About these data: all values are estimated by a machine-learned model of the named method and are neither calculated nor measured. Some random noise has been added.

For one Ru atom in place of a host Ge atom and the Ru_i defect on neighbouring sites in Ge, the pair dissociation energy (energy needed to split the neutral pair into isolated neutral defects) expected from estimated HSE06 is about 1.45 eV.
The segregation energy per dopant atom for the Pd interstitial placed at the LaSi2-on-SiGe(110) interface (remark: an idealized interface), according to estimated r2SCAN, is -2.19 eV.
Density functional theory with estimated r2SCAN puts the best-site segregation energy for the C_Ge substitutional defect located at the Ge(001)/Sc5Si3 boundary (remark: an idealized interface) at -1.9 eV.
The estimated r2SCAN prediction for the best-site segregation energy (interface minus semiconductor interior) of one Sb atom in place of a host Si atom located at the Si(111)/ZrIr3 boundary (remark: an idealized interface) is -0.5 eV.
In the case of AlAs (F-43m) with Ge at a site normally held by Al sitting right next to Hf at an interstitial site, the pairing energy (isolated neutral defects minus neutral pair, positive if bound) from estimated HSE06 is 0.5 eV.
In the case of the Li(110)/Si3N4(0001) (α-silicon nitride structure) stack with 1.3e15 atoms/cm² of N between the layers (remark: this method failed its lab check), the interfacial work of separation (both surfaces relaxed, impurity retained by the one that binds it more strongly) from estimated r2SCAN+rVV10 is 1.0 J/m².
Modelling a single Co interstitial at an interface site in the PtGe2/Si(001) stack (remark: an idealized interface) with estimated r2SCAN, one finds that the bulk-to-interface transfer energy (dopant energy at the best interface site minus that in the semiconductor) is -1.83 eV.
The estimated HSE06 data give the defect-pair binding energy (all species neutral, positive for attraction) for Be occupying one Ca site in the first coordination shell of P occupying one F site in CaF2 (Fm-3m) as 2.2 eV.
Based on estimated r2SCAN+rVV10, the impurity-modified work of separation for Sn(100) bonded to TiSi2(010) (C54 structure) with 4.9 atoms/nm² of N in between (remark: this method has passed no lab check, and failed one on pairs that react) is estimated at about 1.10 J/m².
The binding energy (drop in energy from two distant neutral defects to one neutral pair) obtained with estimated HSE06 for substitutional Pd on the Si site as a nearest neighbour of Sc at an interstitial site in silicon is 1.44 eV.
For reference, the estimated r2SCAN+rVV10 work of separation after relaxation for an overlayer of Mo(110) on rock salt-type ZrC(110) with 1.1e15 atoms/cm² of B at the buried interface (remark: this method has passed no lab check, and failed one on pairs that react) is 4.5 J/m2.
Based on estimated r2SCAN, the relaxed separation work for the Ta(110)/Ti5Si3(10-10) (Mn5Si3 structure) interface with 1.3e15 H atoms per square centimetre (remark: not checked against measurements) is estimated at about 2.9 J/m².
In the case of a layer of Pt(111) on a substrate of Ti-ended 211 MAX-type Ti2AlC(0001) with 1.2e15 atoms/cm² of S sandwiched between them (remark: this method has passed no lab check, and failed one on pairs that react), the film-substrate work of separation (including relaxation, with the impurity remaining on the surface where it is more stable) from estimated r2SCAN+rVV10 is about 1.3 J/m2.
Q: What is the estimated HSE06 overall cluster binding energy (all species neutral, positive when more stable than the fully separated parts) for a vacancy with three C and one Be on neighbouring lattice sites in Ge? A: about 1.2 eV.
The estimated HSE06 data give the pair binding strength (energy by which the neutral pair lies below its separate neutral constituents) for an interstitial O atom directly beside the Sc_Si substitutional defect in SiGe, ordered as zinc blende (the real alloy is random) as 0.89 eV.
